- interface between Mg3Y and a-HfSiO4: ML-r2SCAN meta-GGA (remark: a learned potential made the glass) work of separation W_sep without relaxation 1.78 J/m²
- interface between V3Au and a-Al2O3: ML-r2SCAN meta-GGA (remark: a learned potential made the glass) work of separation W_sep without relaxation 1.71 J/m²
- interface between Ga3Ni and a-SiO2: ML-r2SCAN meta-GGA (remark: a learned potential made the glass) work of separation W_sep without relaxation 0.05 J/m²
- interface between Cu and a-SiO2: ML-r2SCAN meta-GGA (remark: a learned potential made the glass) work of separation W_sep without relaxation 0.46 J/m²
- Zr3Y on amorphous HfO2: ML-r2SCAN meta-GGA (remark: a learned potential made the glass) work of separation W_sep without relaxation 3.60 J/m²
- interface between FeRu and a-Al2O3: ML-r2SCAN meta-GGA (remark: a learned potential made the glass) work of separation W_sep without relaxation 1.60 J/m²
- interface between Tl3Ir and a-ZrO2: ML-r2SCAN meta-GGA (remark: a learned potential made the glass) work of separation W_sep without relaxation 0.33 J/m²
- crystalline Nb3AuN4 on amorphous SiO2: ML-r2SCAN meta-GGA (remark: a learned potential made the glass) work of separation W_sep without relaxation 0.68 J/m²
- interface between crystalline W3Sc and a-HfO2: ML-r2SCAN meta-GGA (remark: a learned potential made the glass) work of separation W_sep without relaxation 3.78 J/m²
- interface between IrSc and a-SiO2: ML-r2SCAN meta-GGA (remark: a learned potential made the glass) work of separation W_sep without relaxation 2.39 J/m²
- interface between Hf3Ru and a-HfSiO4, with 4.5 interfacial O atoms per nm²: ML-r2SCAN meta-GGA (remark: a learned potential made the glass) work of separation W_sep without relaxation 2.58 J/m²
- interface between crystalline W3RuN4 and a-Al2O3, with 2 interfacial O atoms per nm²: ML-r2SCAN meta-GGA (remark: a learned potential made the glass) work of separation W_sep without relaxation 2.07 J/m²
- interface between LaPd and a-Al2O3, with 4.5 interfacial O atoms per nm²: ML-r2SCAN meta-GGA (remark: a learned potential made the glass) work of separation W_sep without relaxation 2.92 J/m²
- interface between BeIr and a-HfO2: ML-r2SCAN meta-GGA (remark: a learned potential made the glass) work of separation W_sep without relaxation 3.09 J/m²
- interface between crystalline Ti3WN4 and a-HfO2: ML-r2SCAN meta-GGA (remark: a learned potential made the glass) work of separation W_sep without relaxation 2.03 J/m²
- interface between Zr3Pt and a-ZrO2: ML-r2SCAN meta-GGA (remark: a learned potential made the glass) work of separation W_sep without relaxation 4.01 J/m²
- interface between ReTa and a-Al2O3: ML-r2SCAN meta-GGA (remark: a learned potential made the glass) work of separation W_sep without relaxation 2.97 J/m²
- interface between crystalline CdW and a-HfO2: ML-r2SCAN meta-GGA (remark: a learned potential made the glass) work of separation W_sep without relaxation 1.82 J/m²
- interface between largely disordered CaOs and a-ZrO2: ML-r2SCAN meta-GGA (remark: a learned potential made the glass) work of separation W_sep without relaxation 4.12 J/m²
- interface between Pb3Tc and a-ZrO2: ML-r2SCAN meta-GGA (remark: a learned potential made the glass) work of separation W_sep without relaxation 0.26 J/m²
- interface between crystalline NbNiN2 and a-Al2O3: ML-r2SCAN meta-GGA (remark: a learned potential made the glass) work of separation W_sep without relaxation 1.42 J/m²
- interface between Ir3Y and a-HfO2: ML-r2SCAN meta-GGA (remark: a learned potential made the glass) work of separation W_sep without relaxation 3.04 J/m²
- interface between SrTi and a-HfO2: ML-r2SCAN meta-GGA (remark: a learned potential made the glass) work of separation W_sep without relaxation 2.88 J/m²
- interface between Au3Zr and a-ZrO2: ML-r2SCAN meta-GGA (remark: a learned potential made the glass) work of separation W_sep without relaxation 2.14 J/m²